Values estimated by a neural network for materials that may not exist.

ZrCu9Al2 (P4/mmm, #123) | ML-r2SCAN | C12: 124 GPa